According to ML-r2SCAN, a-HfO2-TiO2-Ta2O5-ZrO2 (20.3 mol% TiO2, 7 mol% Ta2O5 and 5.3 mol% ZrO2, balance HfO2) (remark: a learned potential made the glass) has a static dielectric constant of 20.8. At the ML-PBEsol level, Mg8TiSn7N16 (P21/m) shows an electronic permittivity of 6.87.